ordered EuMg0.5Zn0.5In6 (P-6m2, #187)
functional: ML-r2SCAN
bulk over shear modulus: 4.0

MnPt6In (P4/mmm, #123)
functional: ML-r2SCAN
bulk over shear modulus: 3.1

ordered ScGa0.8Al0.2 (P4/mmm, #123)
functional: ML-r2SCAN
bulk over shear modulus: 2.3

LaSn2Ga2 (P-3m1, #164)
functional: ML-r2SCAN
bulk over shear modulus: 3.3